Estimates for ideal, clean interfaces

compound; theory; remark; result
Ga(010) on PbWO4(001) (scheelite structure); surrogate r²SCAN+rVV10; this method failed a lab check: a work of adhesion's change between two substrates; work of separation (WoS) 0.5 J/m²
TiGa3(001) (I4/mmm)/PdHg(101) (P4/mmm) stack; surrogate r²SCAN+rVV10; -; work of interfacial separation 2.47 J/m²